Task: estimate the ML-DFT-r2SCAN result for a (001)-oriented Cl6 Cu2 Ga2 Hg3 Se2 surface (space group #2).
Answer: valence band maximum below the vacuum level 5.80 eV

Task: estimate the ML-DFT-r2SCAN result for a (112)-oriented Ge1 K1 N1 O1 surface (space group #57).
Answer: valence band maximum below the vacuum level 4.15 eV

Task: estimate the ML-r2SCAN+rVV10 result for a (010)-oriented Cd1 N2 Si1 surface (space group #33).
Answer: valence band maximum below the vacuum level 5.47 eV

Task: estimate the ML-DFT-r2SCAN result for a (01-12)-oriented Mg3 O6 W1 surface (space group #146).
Answer: valence band maximum below the vacuum level 6.24 eV

Q: What does ML-DFT-r2SCAN give for the (112) surface of Cd2TiSnO6 (space group P21/c)?
A: The valence band maximum below the vacuum level is 6.73 eV.

Task: estimate the ML-DFT-r2SCAN result for a (110)-oriented Gd3 H2 N3 S1 Si1 surface (space group #36).
Answer: valence band maximum below the vacuum level 4.50 eV

Q: What does ML-DFT-r2SCAN give for a (11-20)-oriented Mg2 O8 W3 surface (space group #186)?
A: The valence band maximum below the vacuum level is 5.19 eV.

Q: What does ML-r2SCAN+rVV10 give for a (010)-oriented B2 Cu2 S5 Zn1 surface (space group #1)?
A: The valence band maximum below the vacuum level is 5.49 eV.

Task: estimate the ML-DFT-r2SCAN result for the (010) surface of Ca3Cu2Cd2Sb4 (space group Pmna).
Answer: valence band maximum below the vacuum level 3.55 eV

Task: estimate the ML-r2SCAN+rVV10 result for a (110)-oriented Ag1 Cd2 Ga1 S4 surface (space group #31).
Answer: valence band maximum below the vacuum level 6.08 eV

Task: estimate the ML-DFT-r2SCAN result for the (010) surface of Ba3Ti2O7 (space group Fmm2).
Answer: valence band maximum below the vacuum level 3.23 eV

Q: What does ML-r2SCAN+rVV10 give for the (101) surface of Bi3SbS6 (space group Cm)?
A: The valence band maximum below the vacuum level is 5.55 eV.

Q: What does ML-DFT-r2SCAN give for a (001)-oriented Li5 Nb1 O4 surface (space group #59)?
A: The valence band maximum below the vacuum level is 2.02 eV.

Q: What does ML-r2SCAN+rVV10 give for a (001)-oriented C21H12ClN3O surface (space group #2)?
A: The valence band maximum below the vacuum level is 5.31 eV.

Q: What does ML-r2SCAN+rVV10 give for a (010)-oriented P2 Sn1 Sr2 surface (space group #14)?
A: The valence band maximum below the vacuum level is 3.35 eV.

Task: estimate the ML-DFT-r2SCAN result for a (001)-oriented Be3 F2 O12 Ta4 surface (space group #14).
Answer: valence band maximum below the vacuum level 8.07 eV

Task: estimate the ML-DFT-r2SCAN result for a (100)-oriented Ca2 O4 Zr1 surface (space group #61).
Answer: valence band maximum below the vacuum level 5.42 eV

Task: estimate the ML-DFT-r2SCAN result for a (010)-oriented Al1 Ge1 N3 Sr1 surface (space group #9).
Answer: valence band maximum below the vacuum level 4.29 eV

Task: estimate the ML-DFT-r2SCAN result for a (100)-oriented Cr1 Na1 S6 Se2 surface (space group #43).
Answer: valence band maximum below the vacuum level 5.56 eV

Task: estimate the ML-DFT-r2SCAN result for a (130)-oriented Bi2 Ca1 S4 surface (space group #63).
Answer: valence band maximum below the vacuum level 4.99 eV

Task: estimate the ML-r2SCAN+rVV10 result for a (11-20)-oriented As7 Bi1 F24 Pt2 surface (space group #160).
Answer: valence band maximum below the vacuum level 7.07 eV

Q: What does ML-DFT-r2SCAN give for the (01-18) surface of InGa7O12 (space group R-3)?
A: The valence band maximum below the vacuum level is 6.80 eV.

Task: estimate the ML-DFT-r2SCAN result for a (100)-oriented As1 Ca1 F1 Mg1 O4 surface (space group #15).
Answer: valence band maximum below the vacuum level 7.38 eV

Task: estimate the ML-r2SCAN+U+rVV10 result for a (010)-oriented alpha-chromium phosphate surface.
Answer: valence band maximum below the vacuum level 7.56 eV

Q: What does ML-r2SCAN+rVV10 give for a (100) slab of tricadmium silicate (Cd3SiO5) (space group #129)?
A: The valence band maximum below the vacuum level is 5.95 eV.

Q: What does ML-r2SCAN+rVV10 give for the (11-20) surface of SnSiF6 (space group R-3m)?
A: The valence band maximum below the vacuum level is 8.77 eV.

Q: What does ML-DFT-r2SCAN give for a (3-1-21)-oriented La6 Mo1 O12 surface (space group #148)?
A: The valence band maximum below the vacuum level is 5.34 eV.

Q: What does ML-r2SCAN+rVV10 give for a (10-2)-oriented La1 Se3 Sn1 surface (space group #14)?
A: The valence band maximum below the vacuum level is 5.19 eV.

Q: What does ML-DFT-PBEsol give for a (100)-oriented Cs1 Ge4 O12 Rb7 surface (space group #36)?
A: The valence band maximum below the vacuum level is 3.80 eV.

Task: estimate the ML-DFT-PBEsol result for the (210) surface of BaLu2S4 (space group Pnma).
Answer: valence band maximum below the vacuum level 5.30 eV

Q: What does ML-DFT-r2SCAN give for a (110)-oriented Ho2 O5 Zr1 surface (space group #63) (remark: 4f levels left out)?
A: The valence band maximum below the vacuum level is 5.96 eV.

Q: What does ML-DFT-r2SCAN give for a (001)-oriented C1 F6 Na2 O2 Rh1 surface (space group #2)?
A: The valence band maximum below the vacuum level is 6.96 eV.